Provenance: each value below was estimated by a machine-learned model emulating the named method, and none was calculated or measured. Some random noise has been added.

The entry for Au(111) in contact with Co2Si-type Ni2Si(210) across an interface containing 0.25 ML of F (remark: not checked against measurements) records the ML-r2SCAN relaxed work of adhesion as 1.30 J/m2.
The pair binding energy (neutral charge states, negative if unbound) obtained with ML-HSE06 for a pair of adjacent defects in hexagonal La2O3 comprising Cd occupying one La site and the H-on-O substitution is 1.1 eV.
System: SiGe, ordered as zinc blende (the real alloy is random) with a single O interstitial sitting right next to S substituting for Ge; functional: ML-HSE06; binding energy (drop in energy from two distant neutral defects to one neutral pair): 1.58 eV.
Result for Cl at an interstitial site and an extra Ni atom between lattice sites on neighbouring sites in Ge (Fd-3m), ML-HSE06 level, pair binding strength (energy by which the neutral pair lies below its separate neutral constituents): about 0.23 eV.
Note that the ML-r2SCAN interfacial segregation energy (energy at the preferred interface site, taking the semiconductor interior as zero) for a single Sc interstitial located at the SiGe(001)/Ca5Ge3 boundary (remark: an idealized interface) is -1.36 eV.
In ML-HSE06, the incremental binding energy (separate cluster and interstitial minus the combined complex, all neutral) associated with a cluster of three In substituted next to a vacancy in germanium after capturing a single Mo interstitial is 1.9 eV.
Evaluating the pair binding energy (energy of the isolated neutral defects minus that of the neutral pair) for Mn at an interstitial site with Pd substituting for Si as its nearest neighbour in ZrSiO4 with ML-HSE06 gives 6.6 eV.
Evaluating the pairwise binding energy for germanium with Hf occupying one Ge site sitting right next to substitutional Nb (remark: all defects neutral) with ML-HSE06 gives 1.7 eV.
[ML-HSE06] The binding energy (neutral pair relative to its separate neutral parts, positive if bound) for AlAs (F-43m) containing the Ti_Al substitutional defect and P substituting for Al as nearest neighbours is about 0.43 eV.
